Approximate values from a learned model for materials that may not exist.

With ML-r2SCAN, we obtain for monoclinic Sr4Hf18SnGeO44 (P2_1) a static dielectric constant ε0 of 19.7.
Calculations on SnNbO4 (C2/m) with ML-HSE06 yield a static dielectric constant ε0 of 36.2.
Calculations on monoclinic YNbSiB2O9 (C2) with ML-r2SCAN yield a static dielectric constant ε0 of 13.2.
With ML-r2SCAN and r2SCAN+rVV10, we obtain for LiB2N2H11 (P21/c) a static dielectric constant ε0 of 4.57.
With ML-r2SCAN, we obtain for La2Bi2Te2P2S3 (C2) a static dielectric constant ε0 of 32.1.
Calculations on monoclinic Ra2Ru3O8 (C2/m) with ML-r2SCAN and HSE06 yield a static dielectric constant ε0 of 13.7.
With ML-r2SCAN and PBEsol+U, we obtain for monoclinic Ag2Hg2SiSeS4 (P2_1) a static dielectric constant ε0 of 16.7.
With ML-r2SCAN and r2SCAN+rVV10, we obtain for monoclinic TiCr2O8 (C2/m) a static dielectric constant ε0 of 28.3.
With ML-r2SCAN and r2SCAN+rVV10, we obtain for LiInBr4 (P212121) a static dielectric constant ε0 of 6.24.
With ML-r2SCAN and r2SCAN+rVV10, we obtain for orthorhombic Ba2RhInSe5 (Cmc2_1) a static dielectric constant ε0 of 16.0.
With ML-r2SCAN, we obtain for triclinic PdMn2N6 (P-1) a static dielectric constant ε0 of 17.4.
Calculations on orthorhombic Sr2AlGeP (Cmc2_1) with ML-r2SCAN and r2SCAN+rVV10 yield a static dielectric constant ε0 of 17.9.
Calculations on triclinic Ra3Cr6Cd2Se8S6 (P-1) with ML-r2SCANh yield a static dielectric constant ε0 of 15.9.
With ML-r2SCAN and r2SCAN+rVV10, we obtain for orthorhombic Ba2GeS4 (Pnnm) a static dielectric constant ε0 of 13.1.
Calculations on rhombohedral NdBi3O6 (R3) with ML-r2SCANh yield a static dielectric constant ε0 of 35.0.
Calculations on triclinic Ba5Ta3SbO15 (P-1) with ML-r2SCAN yield a static dielectric constant ε0 of 33.9.
With ML-HSE06, we obtain for YPtNbO6 (Pna21) a static dielectric constant ε0 of 19.1.
Calculations on Y2Er3Tm6Lu9O30 (I212121) with ML-r2SCAN yield a static dielectric constant ε0 of 12.9.
With ML-r2SCAN and r2SCAN+rVV10, we obtain for triclinic Ni[B(OH)4]2 (P-1) a static dielectric constant ε0 of 5.25.
Calculations on orthorhombic BiCuSe2 (Pnma) with ML-r2SCAN and r2SCAN+rVV10 yield a static dielectric constant ε0 of 29.3.
With ML-r2SCAN+U and HSE06, we obtain for NaVO(TeO4) (P21/c) a static dielectric constant ε0 of 13.5.
Calculations on trigonal Ca3B3TaSi2O14 (P321) with ML-HSE06 yield a static dielectric constant ε0 of 14.2.
With ML-HSE06, we obtain for NaPb2IO6 (P21/c) a static dielectric constant ε0 of 34.9.
With ML-r2SCAN, we obtain for AgCNH2O2 (I-42d) a static dielectric constant ε0 of 6.7.
Calculations on monoclinic Ga2AsPO8 (C2/c) with ML-r2SCAN+U and HSE06 yield a static dielectric constant ε0 of 8.7.
Calculations on triclinic Li2Y3NpAg2F16 (P-1) with ML-r2SCAN0 yield a static dielectric constant ε0 of 8.6.
With ML-r2SCAN+U, with HSE06's ε∞, we obtain for La4Fe4Cu4ZrTiO20 (P-1) a static dielectric constant ε0 of 29.2.
Calculations on monoclinic Zn3In2Te6 (C2) with ML-HSEsol yield a static dielectric constant ε0 of 10.8.
With ML-r2SCAN+U and HSE06, we obtain for FeAu2AlO4 (C2/m) a static dielectric constant ε0 of 13.9.
With ML-PBEsol+U, we obtain for BaRu2O6 (P-31m) a static dielectric constant ε0 of 20.3.
With ML-r2SCAN, we obtain for tetragonal CaLa2Te4 (I-42d) a static dielectric constant ε0 of 23.2.
Calculations on monoclinic Ga2SnSe4(SeH)2 (C2/c) with ML-r2SCAN yield a static dielectric constant ε0 of 9.6.